Approximate values from a learned model for materials that may not exist (not first-principles results)

ML-r²SCAN predicts that a Na$_{4}$PaU$_{3}$N$_{8}$(10$\bar{1}$4) slab (space group R$\bar{3}$m, no. 166) (from the bulk band edges) has an ionization potential of 2.79 eV.

ML-r²SCAN predicts that YRh$_{4}$Si$_{2}$ (space group Pnma, no. 62) has a shear modulus of elasticity of 75 GPa.

ML-HSE06 + SOC gives the SiSn (6.25% Sn)/Ge heterojunction on a (001) Si$_{0.75}$Ge$_{0.25}$ substrate (remark: this method failed a lab check) a ΔE$_{v}$ (Si$_{0.9375}$Sn$_{0.0625}$ relative to Ge) of -0.79 eV.

ML-r²SCAN gives Ca$_{2}$CoTiO$_{6}$ (space group P2$_{1}$/c, no. 14) a shear modulus of elasticity of 104 GPa.

ML-HSE predicts that CaNb$_{2}$V$_{2}$CdFe$_{8}$O$_{24}$ (space group P$\bar{1}$, no. 2) has an estimated E$_{g}$ of 3.33 eV.

ML-r²SCAN gives Ga$_{3}$Ru$_{3}$Ge$_{2}$Si (space group P$\bar{6}$2m, no. 189) a K$_{0}$ of 171 GPa.

ML-r2SCAN+rVV10 predicts that AlIn$_{14}$BSb$_{8}$As$_{8}$ (space group P2, no. 3) has a shear modulus of elasticity of 26.4 GPa.

ML-r2SCAN+rVV10 gives Pm-3m VIr3(111) on C2/m NbSb2(001) (remark: this method failed a lab check) an interfacial work of separation of 3.97 J m⁻².

ML-r²SCAN predicts that Sr$_{2}$BeZrS$_{5}$ (space group I$\bar{4}$3m, no. 217) has an effective mass of electrons of 0.50 m0.

ML-r2SCAN+rVV10 gives AgIn$_{16}$Ga$_{15}$Au$_{32}$ (space group I$\bar{4}$m2, no. 119) a shear modulus of elasticity of 19.6 GPa.

ML-r2SCAN+rVV10 predicts that Pb2(AlF4)F3 (space group R-3m) has a shear modulus of elasticity of 25.6 GPa.

ML-r²SCAN gives amorphous Ge51Al40Ti9 oxide (remark: a learned potential made the glass) a static relative permittivity of 8.4.